Properties predicted by machine learning (not calculations):

Calculations on Li₄Al₂Fe₃B₇ (R3̄, no. 148) with ML-r2SCAN yield an average linear thermal expansivity at T = 300 K of 13 ppm/K.

Calculations on PrYSc₄I₂O₁₆ (P2₁, no. 4) with ML-r²SCAN, quasi-harmonic to first order yield a r2SCAN-calculated average linear thermal expansivity at T = 300 K of 7 ppm/K.

With ML-r²SCAN, quasi-harmonic to first order, we obtain for La₃Ge₆N₁₁ (P4bm, no. 100) a r2SCAN-calculated average linear thermal expansivity at T = 300 K of 4 ppm/K.

With ML-r²SCAN, quasi-harmonic to first order, we obtain for Y₈CP₆ (Fm3̄m, no. 225) a r2SCAN-calculated average linear thermal expansivity at T = 300 K of 9 ppm/K.

Calculations on C₁₂H₁₄O₄S₃ (P1̄, no. 2) with ML-r²SCAN, quasi-harmonic to first order yield a r2SCAN-calculated average linear thermal expansivity at T = 300 K of 24 ppm/K.

With ML-r²SCAN, quasi-harmonic to first order, we obtain for Ni₂Si (I4/mcm, no. 140) a r2SCAN-calculated average linear thermal expansivity at T = 300 K of 11 ppm/K.

Calculations on Nb26In3Ag3 (Pbcn) with ML-r²SCAN, quasi-harmonic to first order yield a r2SCAN-calculated average linear thermal expansivity at T = 300 K of 8 ppm/K.

With ML-r²SCAN, quasi-harmonic to first order, we obtain for AcAlVBO₇ (Pm3̄m, no. 221) a r2SCAN-calculated average linear thermal expansivity at T = 300 K of 7 ppm/K.

With ML-r2SCAN, we obtain for MgGe (P4/mmm) an average linear thermal expansivity at T = 300 K of 24 ppm/K.

Calculations on Ag3Sn (I4/mcm) with ML-r2SCAN yield an average linear thermal expansivity at T = 300 K of 24 ppm/K.

With ML-r²SCAN, quasi-harmonic to first order, we obtain for RhTaO₄ (I4₁md, no. 109) a r2SCAN-calculated average linear thermal expansivity at T = 300 K of 3 ppm/K.

With ML-r²SCAN+rVV10, quasi-harmonic to first order, we obtain for MgZnS2 (Cm) a r2SCAN-calculated average linear thermal expansivity at T = 300 K of 6 ppm/K.

With ML-r²SCAN+rVV10, quasi-harmonic to first order, we obtain for K₂Ba₂La₄Se₉S₄ (P1, no. 1) a r2SCAN-calculated average linear thermal expansivity at T = 300 K of 16 ppm/K.

Calculations on Y₈SiSe₃S₃ (R3̄m, no. 166) with ML-r²SCAN+rVV10 yield an average linear thermal expansivity at T = 300 K of 10 ppm/K.

With ML-r2SCAN, we obtain for CuGa₃As₂Te₂ (P4̄m2, no. 115) an average linear thermal expansivity at T = 300 K of 8 ppm/K.

With ML-r²SCAN, quasi-harmonic to first order, we obtain for Co6IrO12 (R-3) a r2SCAN-calculated average linear thermal expansivity at T = 300 K of 7 ppm/K.

With ML-r²SCAN, quasi-harmonic to first order, we obtain for anti-Th3P4-type La₄Sb₃ a r2SCAN-calculated average linear thermal expansivity at T = 300 K of 12 ppm/K.

Calculations on Cr₂WO₆ (P4₂/mnm, no. 136) with ML-r²SCAN, quasi-harmonic to first order yield a r2SCAN-calculated average linear thermal expansivity at T = 300 K of 4 ppm/K.

With ML-r2SCAN, we obtain for Ta5H2N3 (R-3m) an average linear thermal expansivity at T = 300 K of 6 ppm/K.

Calculations on Tl (Fm3̄m, no. 225) with ML-r²SCAN, quasi-harmonic to first order yield a r2SCAN-calculated average linear thermal expansivity at T = 300 K of 29 ppm/K.

Calculations on GdAsO4 (I41/amd) with ML-r2SCAN yield an average linear thermal expansivity at T = 300 K of 4 ppm/K.

With ML-r²SCAN+rVV10, quasi-harmonic to first order, we obtain for KGa₄Ge₂Te₆ (P1̄, no. 2) a r2SCAN-calculated average linear thermal expansivity at T = 300 K of 15 ppm/K.

Calculations on Ta₂AlC (P6₃/mmc, no. 194) with ML-r2SCAN yield an average linear thermal expansivity at T = 300 K of 6 ppm/K.

With ML-r²SCAN, quasi-harmonic to first order, we obtain for Pb₄Sn₂SbAsO₁₃ (C2, no. 5) a r2SCAN-calculated average linear thermal expansivity at T = 300 K of 8 ppm/K.

Calculations on Ti₂Ga₃N (P3̄m1, no. 164) with ML-r²SCAN, quasi-harmonic to first order yield a r2SCAN-calculated average linear thermal expansivity at T = 300 K of 12 ppm/K.

With ML-r²SCAN, quasi-harmonic to first order, we obtain for Hf3BN2 (Cmcm) a r2SCAN-calculated average linear thermal expansivity at T = 300 K of 6 ppm/K.

With ML-r2SCAN, we obtain for BaMg21Zn7Cd3S32 (R32) an average linear thermal expansivity at T = 300 K of 8 ppm/K.

With ML-r2SCAN, we obtain for Ba₄RuRe₂O₁₂ (R3̄m, no. 166) an average linear thermal expansivity at T = 300 K of 11 ppm/K.

Calculations on Ti3Nb4GaN9 (I4/m) with ML-r²SCAN, quasi-harmonic to first order yield a r2SCAN-calculated average linear thermal expansivity at T = 300 K of 8 ppm/K.

With ML-r²SCAN, quasi-harmonic to first order, we obtain for Pt3Ni2Ga3 (Cmcm) a r2SCAN-calculated average linear thermal expansivity at T = 300 K of 12 ppm/K.

Calculations on CaCdHf₂O₆ (R3, no. 146) with ML-r2SCAN yield an average linear thermal expansivity at T = 300 K of 7 ppm/K.

With ML-r2SCAN, we obtain for InGaRhS₄ (Imma, no. 74) an average linear thermal expansivity at T = 300 K of 11 ppm/K.